Surrogate-model predictions (not simulated directly).

tetragonal MgCa₈Ba₂ (space group P4/mmm, no. 123)
functional: ML-r2SCAN
interband imaginary permittivity ε″ at 0.75 eV: 41.4

monoclinic Zn₅Bi₂Sc₄ (space group P2/m, no. 10)
functional: ML-r2SCAN
interband imaginary permittivity ε″ at 0.75 eV: 43.5

monoclinic Tl₂HfSr (space group C2/c, no. 15)
functional: ML-r2SCAN
interband imaginary permittivity ε″ at 0.75 eV: 34.3

monoclinic Cr₃VTe₆S₂ (space group P2₁, no. 4)
functional: ML-r2SCAN+rVV10
interband imaginary permittivity ε″ at 0.75 eV: 13.3